Estimated by a model fitted to DFT

Compound & Theory & Remark & Result \\
\hline
Pnma YAlO3(001) on R-3m KLaO2(10-14) & ML-estimated r2SCAN+rVV10 & - & separation work 0.94 J/m^2 \\
Fd-3m C(111) on I-42d CuAlS2(101) & ML-estimated r2SCAN+rVV10 & - & separation work 0.9 J/m^2 \\
cubic ZrRu(111)/hexagonal PtSn(101̄1) junction & ML-estimated r2SCAN+rVV10 & - & separation work 3.74 J/m^2 \\
Cmcm CaAg(010) on Fm-3m Co2MnSi(211) & ML-estimated r2SCAN+rVV10 & - & separation work 2.49 J/m^2 \\
D03 LaMg₃(100)/cubic LuRh₂(110) junction & ML-estimated r2SCAN+rVV10 & - & separation work 3.32 J/m^2 \\
Ibam Ti6Ge5(010) on Fd-3m Si(110) & ML-estimated r2SCAN+rVV10 & this method failed a lab check: work of separation & separation work 2.39 J/m^2 \\
film of Sn(100) on corundum-type Al₂O₃(011̄2) & ML-estimated r2SCAN+rVV10 & this method failed a lab check: a work of adhesion's change between two substrates & ideal work of separation (W_sep) 0.52 J/m^2 \\
monoclinic NbTe₂(101̄)/cubic pyrochlore Ca₂Ta₂O₇(100) junction & ML-estimated r2SCAN+rVV10 & this method failed a lab check: work of separation & separation work 0.54 J/m^2 \\
cubic Cu₃VS₄(100)/orthorhombic antiperovskite Ba₃GeO(010) junction & ML-estimated r2SCAN+rVV10 & - & separation work 1.48 J/m^2 \\
tetragonal FePt(001)/orthorhombic BiInO₃(100) junction & ML-estimated r2SCAN+rVV10 & this method failed a lab check: work of separation & separation work 2.53 J/m^2 \\
cubic LaSe(100)/face-centered cubic Al(100) junction & ML-estimated r2SCAN+rVV10 & - & separation work 1.32 J/m^2 \\
P63/mmc AuSn(10-11) on Fm-3m HoTe(100) & ML-estimated r2SCAN+rVV10 & - & separation work 1.46 J/m^2 \\
cubic TiIr₃(100)/cubic BaTe(100) junction & ML-estimated r2SCAN+rVV10 & this method failed a lab check: work of separation & separation work 1.74 J/m^2 \\
rhombohedral NaErS₂(101̄4)/orthorhombic K₂Se₃(010) junction & ML-estimated r2SCAN+rVV10 & - & separation work 0.56 J/m^2 \\
monoclinic YTaO₄(001)/α-CaF₂(110) junction & ML-estimated r2SCAN+rVV10 & - & separation work 1.04 J/m^2 \\
cubic SrHg(100)/orthorhombic SiS₂(100) junction & ML-estimated r2SCAN+rVV10 & this method failed a lab check: work of separation & separation work 0.37 J/m^2 \\
Pnma Pt2Ge3(100) on P-3m1 TiTe2(0001) & ML-estimated r2SCAN+rVV10 & - & separation work 1.06 J/m^2 \\
hexagonal Dy(101̄0)/tetragonal TaO₂(110) junction & ML-estimated r2SCAN+rVV10 & - & separation work 3.21 J/m^2 \\
orthorhombic PdSi(101)/D0a Cu₃Al(001) junction & ML-estimated r2SCAN+rVV10 & - & separation work 2.9 J/m^2 \\
cubic Laves phase YRh₂(111)/monoclinic Te₂O₅(100) junction & ML-estimated r2SCAN+rVV10 & this method failed a lab check: work of separation & separation work 4.49 J/m^2 \\
Pm-3m ScRh3(110) on C2/m Y2Si2O7(110) & ML-estimated r2SCAN+rVV10 & this method failed a lab check: work of separation & separation work 1.31 J/m^2 \\
Fm-3m CoSi2(111) on C2/m Ni3Sn4(100) & ML-estimated r2SCAN+rVV10 & - & separation work 2.75 J/m^2 \\
CsCl-type VTc(100)/orthorhombic FeB(110) junction & ML-estimated r2SCAN+rVV10 & - & separation work 5.61 J/m^2 \\
hexagonal Nb₃Se₄(112̄0)/fcc Cu(110) junction & ML-estimated r2SCAN+rVV10 & - & separation work 1.3 J/m^2 \\
orthorhombic Ru₂Si(010)/layered LiNbO₂(0001) junction & ML-estimated r2SCAN+rVV10 & this method failed a lab check: work of separation & separation work 1.04 J/m^2 \\
I4/mmm VNi3(112) on Pbcn FeAl3Si2(110) & ML-estimated r2SCAN+rVV10 & - & separation work 4.06 J/m^2 \\
hexagonal ScTe(101̄0)/trigonal La₂O₃(011̄1) junction & ML-estimated r2SCAN+rVV10 & this method failed a lab check: work of separation & separation work 0.83 J/m^2 \\
FeB-type ZrGe(001)/hexagonal CdS(101̄0) junction & ML-estimated r2SCAN+rVV10 & this method failed a lab check: work of separation & separation work 1.1 J/m^2 \\
B2 TmTl(110)/orthorhombic Pd₃B(001) junction & ML-estimated r2SCAN+rVV10 & - & separation work 3.13 J/m^2 \\
P63/mmc C(0001) on P6222 NbGe2(10-10) & ML-estimated r2SCAN+rVV10 & - & separation work 0.73 J/m^2 \\
cubic TaIr₃(111)/full-Heusler Co₂MnAl(110) junction & ML-estimated r2SCAN+rVV10 & - & separation work 4.89 J/m^2 \\
Cmcm YSi(010) on P21/c As2S3(010) & ML-estimated r2SCAN+rVV10 & this method failed a lab check: work of separation & separation work 1.71 J/m^2 \\